Surrogate-model predictions

crystal & symmetry & system & theory & remark & result \\
\hline
4H-SiC & - & fluorine–boron defect pair (F$_\text{i}$–B$_\text{Si}$) & surrogate HSE06 & shallow levels aren't counted & (0/-2) thermodynamic transition level above the valence band edge 2.16 eV \\
rutile TiO2 & P42/mnm & Be on Ti's site next to Cu on Ti's site & surrogate HSE06 & shallow levels aren't counted & (+2/+1) thermodynamic transition level above the valence band edge 0.17 eV \\
zinc-blende CdTe & - & copper–iodine defect pair (Cu$_\text{i}$–I$_\text{Te}$) & estimated HSE06 & shallow levels aren't counted & (+2/0) thermodynamic transition level above the valence band edge 1.42 eV \\
fluorite CeO$_{2}$ & - & zirconium–arsenic defect pair (Zr$_\text{Ce}$–As$_\text{O}$) & ML-predicted HSE06 & shallow levels aren't counted & (+1/-1) thermodynamic transition level above the valence band edge 2.12 eV \\
C & Fd-3m & Mg on C's site next to Pt on C's site & ML-predicted HSE06 & shallow levels aren't counted & (-1/-2) thermodynamic transition level above the valence band edge 4.87 eV \\
monoclinic HfO$_{2}$ & No. 14 & chromium–barium defect pair (Cr$_\text{i}$–Ba$_\text{Hf}$) & ML-predicted HSE06 & shallow levels aren't counted & (0/-1) thermodynamic transition level above the valence band edge 3.35 eV \\
corundum (Al$_{2}$O$_{3}$) & - & silicon–boron defect pair (Si$_\text{Al}$–B$_\text{Al}$) & surrogate HSE06 & shallow levels aren't counted & (+2/+1) thermodynamic transition level above the valence band edge 0.5 eV \\
h-BN & - & potassium–chlorine defect pair (K$_\text{B}$–Cl$_\text{N}$) & ML-HSE06 & shallow levels aren't counted & (0/-1) thermodynamic transition level above the valence band edge 4.22 eV \\